Approximate values from a learned model for materials that may not exist (not calculations)

We ran ML-DFT (r2SCAN) on Y2PtSe (R-3m) and found that its rms Fermi velocity ⟨v_F²⟩^(1/2) is 4.36 ×10⁵ m/s.

We ran ML-DFT (r2SCAN) on MgBaOS (C2/m) (at 300 K) and found that its median phonon MFP for thermal transport is 31.8 nm.